Output of a DFT surrogate for materials that may not exist

Bi(0001)–Sc2Si2O7(110) interface; ML-r2SCAN+rVV10 with HSE06 band edges; Schottky barrier height for electrons: 2.08 eV
Ag2MnCr2S6 in C2/m, no. 12; ML-HSE06; estimated bandgap: 1.25 eV
Al0.5625Ga0.4375As0.6875P0.3125–Ga0.25Al0.75As heterointerface, strained to GaP0.8125Sb0.1875 (001); ML-HSE06 + spin-orbit coupling (remark: this method failed a lab check); Ev(first layer) - Ev(second layer): -0.07 eV
C3H5ClN2O in P2_1/c, no. 14; ML-r2SCAN+rVV10; hole effective mass: 6.5 m₀
Hf3AlC in Cmcm, no. 63; ML-r2SCAN, from the Fermi surface; mean intraband plasma frequency: 4.08 eV
largely disordered HfCu/Al2O3; ML-r2SCAN (remark: a learned potential made the glass; this method failed a lab check); effective workfunction Φ_eff: 3.68 eV
Sc5SbSe4(105) slab in Immm, no. 71; ML-r2SCAN; E_vac − EF: 3.19 eV
Hf2As2O7(010) slab in P-1, no. 2, from the bulk band edges; ML-r2SCAN; IP: 6.63 eV
amorphous Si84In11Se5 oxide; ML-r2SCAN with HSE06's shift (remark: a learned potential made the glass; this method failed a lab check); estimated optical band gap Eg from the Tauc plot: 5.24 eV
Mn2PdZn9 in P-1, no. 2; ML-r2SCAN; Drude plasma energy ħΩ_p: 3.69 eV
Ga2SiSe4 in I222, no. 23; ML-r2SCAN and r2SCAN+rVV10; high-frequency dielectric constant: 7.02
Cu3Be2B3Te8 in P-4, no. 81; ML-r2SCAN+rVV10 (remark: without LO-TO splitting); highest-frequency Γ mode without LO–TO splitting: 602 cm^-1
KTaO3/NaTaO3 on PrScO3(001); an ML model of a dielectric-dependent hybrid + spin-orbit coupling (remark: this method failed a lab check); Ev(first layer) - Ev(second layer): 0.01 eV
amorphous Ni63Co15Y22; ML-r2SCAN (remark: a learned potential made the glass); formation energy E_f: -0.14 eV atom⁻¹
amorphous Sr42Hf37N21 oxynitride with 35% N; ML-r2SCAN+rVV10 (remark: a learned potential made the glass); Young's modulus (Y): 86 GPa
HfNbP in Pnma, no. 62; ML-r2SCAN; bulk modulus B: 191 GPa